To the reader: each result here is what a machine-learned model estimates the named functional would give, not a calculation or measurement. Some random noise has been added.

Property: binding energy (positive if they attract) (between neutral defects); system: Ni on Si's site next to interstitial Al in diamond cubic Si (Fd-3m); ML-HSE06 value: about 1.94 eV.
In ML-HSE06, the E<sub>b</sub> (neutral pair from neutral constituents, positive if bound) associated with an yttrium dopant on a silicon site next to tungsten in an interstitial position in zinc-blende SiGe (F-43m, No. 216, chemically ordered alloy) is 1.88 eV.
The ML-HSE06 functional places the pair binding energy for neutral pair from neutral constituents (energy cost of separating the pair) for the zirconium–manganese complex (Zr_i–Mn_i) in diamond-cubic Ge at 1.9 eV.
For the total vacancy-dopant binding energy of a cluster of one Be and three S substituted next to a vacancy in diamond-cubic germanium (remark: all defects neutral), ML-HSE06 yields 7.51 eV.
Checked the ML-HSE06 binding energy E<sub>b</sub> (neutral defects, isolated defects minus complex) for the (Cr<sub>i</sub> + Ti<sub>Ge</sub>) complex in diamond-cubic Ge and got 2.0 eV.
Within ML-HSE06, the binding energy Eb (neutral pair from neutral constituents, positive means attraction) for In on Si's site next to Mg on Si's site in diamond cubic Si (Fd-3m) comes to about 1.0 eV.
Estimated binding energy (positive if they attract) (between neutral defects) for interstitial Au next to interstitial O in zinc-blende SiGe (F-43m, an ordered alloy) (ML-HSE06): 1.0 eV.
This section concerns interstitial Li paired with Sc incorporated on the Si sublattice in zincblende Si0.5Ge0.5 (an ordered alloy), whose E_b (neutral defects, positive = bound) in ML-HSE06 is about 1.6 eV.
